Rough figures, taken from calculations and perturbed at random

Task: estimate the approximate HSE06 result for C on O's site next to Ge on Ga's site in beta-Ga2O3 (space group C2/m).
Answer: complex binding energy (C_O′ + Ge_Ga^{•} -> (C_O–Ge_Ga)^{×}, isolated defects minus complex) 1.14 eV

Q: What does approximate HSE06 give for the (La_Al + Ti_Al) complex in α-alumina (space group R-3c, rhombohedral)?
A: The complex binding energy (neutral pair from neutral constituents, isolated defects minus complex) is 0.14 eV.

Q: What does approximate HSE06 give for the (B_Ge + Sb_Si) complex in zinc blende SiGe (space group F-43m, cubic) (alloy in an ordered configuration)?
A: The complex binding energy (neutral pair from neutral constituents, isolated defects minus complex) is 1.73 eV.

Q: What does approximate HSE06 give for Li migration by the interstitial mechanism in ZrO2 (space group P21/c) (monoclinic, charge +1)?
A: The (1 0 0) in-plane migration barrier is 0.86 eV.

Task: estimate the approximate HSE06 result for the (C_Si + O_N) complex in beta-silicon nitride.
Answer: transition level ε(2-/-) measured from the VBM 4.27 eV

Q: What does approximate HSE06 give for the (Al_Hf + Si_Hf) complex in HZO (HfZrO4) (space group Pc, monoclinic) (alloy in an ordered configuration)?
A: The complex binding energy (neutral pair from neutral constituents, isolated defects minus complex) is 0.57 eV.

Task: estimate the approximate HSE06 result for the (N_O + Na_Mg) complex in periclase (magnesium oxide).
Answer: complex binding energy (N_O^{•} + Na_Mg′ -> (N_O–Na_Mg)^{×}, isolated defects minus complex) 0.52 eV

Q: What does approximate HSE06 give for S on C's site next to vanadium (V, which isn't a vacancy) on Si's site in 4H-SiC (space group P63mc)?
A: The complex binding energy (S_C^{•} + vanadium_Si′ -> (S_C–vanadium_Si)^{×}, isolated defects minus complex) is 1.64 eV.

Q: What does approximate r²SCAN give for diffusion of interstitial chromium in orthorhombic disilicon dinitride oxide (1+ charge state, unpaired electrons: 5)?
A: The migration energy barrier along the [0 0 1] direction is 0.45 eV.

Task: estimate the approximate HSE06 result for the (As_N + Ga_i) complex in α-gallium nitride.
Answer: transition level ε(+/3+) measured from the VBM 2.44 eV

Q: What does approximate HSE06 give for the (P_Si + Si_i) complex in diamond cubic silicon (space group Fd-3m, cubic) (remark: P_Si–Si_i(0) has rearranged away from the named sites)?
A: The complex binding energy (P_Si^{•} + Si_i′ -> (P_Si–Si_i)^{×}, isolated defects minus complex) is 0.96 eV.

Q: What does approximate r²SCAN give for diffusion of interstitial gallium in orthorhombic yttrium fluoride (3+ charge state)?
A: The migration energy barrier along the [0 1 0] direction is 2.41 eV.

Q: What does approximate HSE06 give for diffusion of interstitial aluminum in diamond-cubic germanium (1+ charge state)?
A: The E_m (3D) is 1.23 eV.

Task: estimate the approximate HSE06 result for the (Li_Al + V_N) complex in wurtzite aluminum nitride.
Answer: complex binding energy (Li_Al′′ + V_N^{•} -> (Li_Al–V_N)′, isolated defects minus complex) 2.14 eV

Q: What does approximate HSE06 give for Ag on Zn's site next to F on O's site in wurtzite ZnO (space group P63mc)?
A: The complex binding energy (Ag_Zn^{×} + F_O^{•} -> (Ag_Zn–F_O)^{•}, isolated defects minus complex) is 0.75 eV.

Task: estimate the approximate HSE06 result for the (Mg_Hf + Nb_Hf) complex in monoclinic hafnium oxide (space group P2_1/c, monoclinic).
Answer: complex binding energy (neutral pair from neutral constituents, isolated defects minus complex) 2.78 eV

Q: What does approximate HSE06 give for a vacancy of Ga next to interstitial H in InGaZnO4 (space group P2/m) (an ordered alloy) (remark: v_Ga can rearrange into a lower defect)?
A: The complex binding energy (Fermi energy at the conduction band edge, isolated defects minus complex) is 3.02 eV.

Q: What does approximate HSE06 give for the (F_O + Ge_Si) complex in α-quartz silica?
A: The complex binding energy (F_O^{•} + Ge_Si^{×} -> (F_O–Ge_Si)^{•}, isolated defects minus complex) is 0.32 eV.

Task: estimate the approximate HSE06 result for La on Hf's site next to Ti on Hf's site in HfSiO4 (space group I41/amd).
Answer: complex binding energy (La_Hf′ + Ti_Hf^{×} -> (La_Hf–Ti_Hf)′, isolated defects minus complex) -0.26 eV

Q: What does approximate HSE06 give for the (V_O + V_O) complex in alpha-tin monoxide (space group P4/nmm, tetragonal)?
A: The transition level ε(0/2+) measured from the VBM is 0.33 eV.

Q: What does approximate HSE06 give for F on O's site next to Si on Y's site in cubic Y2O3 (space group Ia-3)?
A: The complex binding energy (Fermi level at the host's own trapped hole's level, isolated defects minus complex) is -0.22 eV.

Q: What does approximate HSE06 give for the (N_As + Se_As) complex in zinc blende gallium arsenide?
A: The complex binding energy (neutral pair from neutral constituents, isolated defects minus complex) is 0.38 eV.

Task: estimate the approximate r²SCAN result for diffusion of interstitial palladium in rhombohedral lithium tantalate (neutral charge state) (remark: In r2SCAN a form with the displaced host atom further from the guest, or the host further rearranged, lies up to 0.4 eV below the lowest compact form).
Answer: (0 0 1) in-plane migration barrier 0.38 eV

Task: estimate the approximate HSE06 result for the (Y_Ge + V_O) complex in alpha-quartz germanium dioxide (space group P3_121, trigonal) (remark: Y_Ge can rearrange into a lower defect).
Answer: complex binding energy (neutral pair from neutral constituents, isolated defects minus complex) 2.32 eV